Estimates, from a fitted model

For each compound: ML-estimated bulk modulus B [GPa]; ML-estimated characteristic Debye temperature [K]
Sr2PdO4 is 120 410
NdAlVInO7 is 110 410
Sr5V3Co6Sn9W6 is 100 260
EuSi0.048B0.432Pd3 is 130 220
Zr0.46Sc0.54F3.4 is 61 440
Be4Ge2O7(OH)2 is 78 630
Hg1.2Cd0.8GeO4 is 90 240
PbIr2O4 is 150 260
YCo is 78 290
NdFeAsO0.8F0.2 is 100 310
GaI is 20 150
ordered Al0.5In0.5F3 (space group R-3) is 24 400
CaIr1.9Ga0.1 is 170 260
DyAl3O is 100 430
Y6Ga5 is 69 290
Ni2Mo3C0.9N0.1 is 320 500